Surrogate-model predictions

According to estimated r2SCAN+rVV10, P6<sub>3</sub>/mmc Hf<sub>3</sub>Al<sub>3</sub>C<sub>5</sub> (0001) on top of R-3m Ba<sub>3</sub>P<sub>2</sub>O<sub>8</sub> (0001) (remark: this method failed a lab check: work of separation) has a work of separation of 0.45 J m⁻². According to estimated r2SCAN+rVV10, P63/mmc Ta2AlC(0001) on C2/m Zn2V2O7(110) (remark: this method failed a lab check: work of separation) has a work of separation of 3.04 J m⁻². At the estimated r2SCAN+rVV10 level, the K (110)/AlF<sub>3</sub> (01−12) interface (remark: this method failed a lab check: a work of adhesion's change between two substrates) shows a work of separation of 0.6 J m⁻². At the estimated r2SCAN+rVV10 level, Fm-3m Pt (111) on top of Fm-3m Co<sub>2</sub>FeAl (100) shows a work of separation of 4.89 J m⁻². At the estimated r2SCAN+rVV10 level, I4/mcm Ir<sub>3</sub>Si (101) on top of Pm-3m TbHg (111) shows a work of separation of 4.04 J m⁻². According to estimated r2SCAN+rVV10, Pm-3m Cu3Au(100) on I-4 ZnGa2S4(100) (remark: this method failed a lab check: work of separation) has a work of separation of 1.54 J m⁻². According to estimated r2SCAN+rVV10, Fd-3m ZnGa2O4(100) on Fm-3m KH(100) has a work of separation of 1.29 J m⁻². According to estimated r2SCAN+rVV10, Pm-3m NiAl(111) on Fm-3m ThN(100) has a work of separation of 2.98 J m⁻². According to estimated r2SCAN+rVV10, Pm-3m Ti<sub>3</sub>InN (100) on top of I4/mcm Fe<sub>2</sub>B (101) has a work of separation of 4.05 J m⁻². According to estimated r2SCAN+rVV10, I4/mcm W<sub>2</sub>B (211) on top of Fm-3m CaSe (100) (remark: this method failed a lab check: work of separation) has a work of separation of 1.37 J m⁻². At the estimated r2SCAN+rVV10 level, Fm-3m HoS(100) on Fm-3m PbS(110) (remark: this method failed a lab check: work of separation) shows a work of separation of 0.9 J m⁻². At the estimated r2SCAN+rVV10 level, P4/mbm V3B2(100) on I-42d ZnSiAs2(101) (remark: this method failed a lab check: work of separation) shows a work of separation of 2.68 J m⁻². According to estimated r2SCAN+rVV10, Cmcm TlI (010) on top of P4<sub>2</sub>/mnm SnO<sub>2</sub> (100) has a work of separation of 0.42 J m⁻². At the estimated r2SCAN+rVV10 level, Fm-3m VN (100) on top of C2/m Ni<sub>3</sub>Sn<sub>4</sub> (20-1) shows a work of separation of 1.2 J m⁻². At the estimated r2SCAN+rVV10 level, P6/mmm LaGa<sub>2</sub> (10-11) on top of Im-3m Li (110) shows a work of separation of 1.5 J m⁻². According to estimated r2SCAN+rVV10, Fm-3m InTe (111) on top of I4<sub>1</sub>/amd Mo<sub>2</sub>N (100) has a work of separation of 1.73 J m⁻². According to estimated r2SCAN+rVV10, Fddd TiSi<sub>2</sub> (001) on top of R-3m RbTbSe<sub>2</sub> (10-14) (remark: this method failed a lab check: work of separation) has a work of separation of 0.79 J m⁻². According to estimated r2SCAN+rVV10, Cmcm YSi (010) on top of P6<sub>3</sub>mc ZnS (0001)B (remark: this method failed a lab check: work of separation) has a work of separation of 1.54 J m⁻². According to estimated r2SCAN+rVV10, R-3m HgIn(01-12) on P4/nmm TaMoN(001) has a work of separation of 1.3 J m⁻². At the estimated r2SCAN+rVV10 level, the Ca (111)/diamond-type C (001) interface (remark: this method failed its lab check) shows a work of separation of 2.74 J m⁻². According to estimated r2SCAN+rVV10, Pm-3m HoTl(110) on Pca21 CoAsS(010) (remark: this method failed a lab check: work of separation) has a work of separation of 2.05 J m⁻². At the estimated r2SCAN+rVV10 level, Cc Cu<sub>2</sub>SnS<sub>3</sub> (010) on top of Fd-3m Ge (110) shows a work of separation of 1.81 J m⁻². According to estimated r2SCAN+rVV10, Pm-3m SmRh(100) on I-4 ZnIn2Te4(100) (remark: this method failed a lab check: work of separation) has a work of separation of 1.92 J m⁻². According to estimated r2SCAN+rVV10, I4/mcm Ba<sub>3</sub>TiS<sub>5</sub> (001) on top of Pnma ThS<sub>2</sub> (100) has a work of separation of 1.05 J m⁻². At the estimated r2SCAN+rVV10 level, P42/nmc HfO2(100) on C2/c LaNbO4(010) shows a work of separation of 1.46 J m⁻². According to estimated r2SCAN+rVV10, Fd-3m YIr<sub>2</sub> (110) on top of R-3 MgTiO<sub>3</sub> (01-12) (remark: this method failed a lab check: work of separation) has a work of separation of 1.78 J m⁻². At the estimated r2SCAN+rVV10 level, AgMg(110) on WB(110) (α-MoB structure) (remark: this method has passed no lab check, and failed one on pairs that react) shows a work of separation of 2.45 J m⁻². At the estimated r2SCAN+rVV10 level, Fd-3m LaRh<sub>2</sub> (110) on top of Fd-3m LiGa (111) shows a work of separation of 2.27 J m⁻². According to estimated r2SCAN+rVV10, F-43m GaP (100) on top of R-3m NaErS<sub>2</sub> (10-14) has a work of separation of 0.87 J m⁻². At the estimated r2SCAN+rVV10 level, I4/mmm ZrAl<sub>3</sub> (001) on top of Pnma TlAgTe (100) (remark: this method failed a lab check: work of separation) shows a work of separation of 1.16 J m⁻². According to estimated r2SCAN+rVV10, R-3m LiPb (11-20) on top of Pnma Ni<sub>2</sub>Si (001) has a work of separation of 2.17 J m⁻². According to estimated r2SCAN+rVV10, P-4m2 InGaP<sub>2</sub> (100) [zincblende (110)] on top of R-3m NaLuS<sub>2</sub> (10-14) has a work of separation of 0.64 J m⁻².